Estimates for ideal, clean interfaces

We ran ML-r2SCAN+rVV10 on Imma BaAg2(011) on Pnma PtSi(100) and found that its work of separation is 2.12 J/m². We ran ML-r2SCAN+rVV10 on the iridium(001)–wurtzite-type aluminum nitride (10−10) interface (remark: this method failed its lab check) and found that its work of separation is 3.36 J/m². We ran ML-r2SCAN+rVV10 on gadolinium antimonide (100) (Fm-3m) with a lead(100) (Fm-3m) overlayer and found that its work of separation is 0.94 J/m². We ran ML-r2SCAN+rVV10 on NaRhO2(10-14) (R-3m) with a barium metasilicate (001) (P212121) overlayer and found that its work of separation is 0.7 J/m². When the CuZn(110)–Ta-terminated 211 MAX-type Ta2AlC(0001) interface is calculated with ML-r2SCAN+rVV10 (remark: this method has passed no lab check, and failed one on pairs that react), the work of separation is 3.95 J/m². When BaCu2Se2(100) (Pnma) with a Li2CeP2(0001) (P-3m1) overlayer is calculated with ML-r2SCAN+rVV10, the work of separation is 1.17 J/m². When sodium(100) (Im-3m) with a niobium-tin(100) (Pm-3n) overlayer is calculated with ML-r2SCAN+rVV10, the work of separation is 1.18 J/m². We ran ML-r2SCAN+rVV10 on niobium(110) (Im-3m) with a SrGa4(112) (I4/mmm) overlayer and found that its work of separation is 2.67 J/m². We ran ML-r2SCAN+rVV10 on magnesium antimonate (001) (P42/mnm) with a TbHg(100) (Pm-3m) overlayer (remark: this method failed a lab check: work of separation) and found that its work of separation is 5.08 J/m². When zirconium silicate (110) (I41/amd) with a RbLuSe2(10-14) (R-3m) overlayer is calculated with ML-r2SCAN+rVV10, the work of separation is 0.47 J/m². When copper dialuminide (110) (I4/mcm) with a neodymium(0001) (P63/mmc) overlayer is calculated with ML-r2SCAN+rVV10, the work of separation is 2.59 J/m². We ran ML-r2SCAN+rVV10 on Pnma SrHfO3(010) on Amm2 BaTiO3(100) and found that its work of separation is 3.13 J/m². We ran ML-r2SCAN+rVV10 on Zr5Al3C(10-10) (P63/mcm) with a gold(110) (Fm-3m) overlayer and found that its work of separation is 3.69 J/m². When P63/mmc Os(0001) on Fm-3m TbN(100) is calculated with ML-r2SCAN+rVV10 (remark: this method failed a lab check: work of separation), the work of separation is 2.55 J/m². We ran ML-r2SCAN+rVV10 on tantalum digermanide (0001) (P6222) with a BaMoO3(111) (Pm-3m) overlayer and found that its work of separation is 2.93 J/m². We ran ML-r2SCAN+rVV10 on TbHg(110) (Pm-3m) with a scandium diboride (11-20) (P6/mmm) overlayer and found that its work of separation is 3.07 J/m².